# Output of a DFT surrogate

Compound	Space group	Functional	Remark	Result
amorphous Ti49Al28Ta23 oxide	-	ML-r2SCAN	a learned potential made the glass	static dielectric constant 19.4
Cs3Mg2Zn3Sb3Se13	Cmcm	ML-HSE06	-	electronic permittivity 6.09
Ti₄PTe₅	C2/m	ML-r2SCAN+rVV10	-	predicted band gap 0.00 eV
Sr0.5Ca0.5Hf0.25Sn0.75O3/CaZrO3 on Ba0.5Pb0.5Hf0.5Ti0.5O3(001)	-	an ML model of a dielectric-dependent hybrid+SOC	this method failed a lab check	electron barrier from the first layer into the second 1.01 eV
Hf₅Ru₆Ga	Immm	ML-r2SCAN	-	predicted band gap 0.00 eV
Sr₂ZnBiSb	P2₁/m	ML-r2SCAN+rVV10	-	formation energy -0.88 eV/atom
In(101) on a TaC(001) substrate	-	ML-r2SCAN+rVV10	this method failed a lab check	work of separation 1.26 J/m²
NaSn₂IBr₄	C2/m	ML-r2SCAN+rVV10	-	formation energy -0.98 eV/atom
(112) CuCdVO₄ surface	Cmcm	ML-PBEsol	-	ionization energy 5.45 eV
CdMgSe (Cd content 31.25%)/HgMgS (Hg content 68.75%) heterojunction on a (001) InP substrate	-	ML-HSE06+SOC	this method failed a lab check	electron barrier from the first layer into the second -1.15 eV
Y4As2Se3	Immm	ML-r2SCAN+rVV10	-	mean lattice thermal conductivity with one isotope of each element at 300 K by the Boltzmann equation in r2SCAN 9.0 W/(m K)
Mg35Ta7Bi7Sb	P4mm	ML-r2SCAN	-	plasma frequency 2.49 eV
a-Hf₀.₇Ga₀.₃O₁.₈₅/GaN gate stack	-	ML-r2SCAN with hybrid band edges	a learned potential made the glass; this method failed a lab check	electron barrier 1.66 eV
amorphous zinc bismuth tantalum oxide (Zn₀.₅Bi₀.₄₅Ta₀.₀₅O₁.₃)	-	ML-r2SCAN+rVV10	a learned potential made the glass	density 7.53 g/cm³
Nd3WO6(BO3)	P63	ML-r2SCAN	-	hole mass 4.8 m_e
CaIr(BO₃)₂	C2/m	ML-r2SCAN	-	electronic permittivity 5.14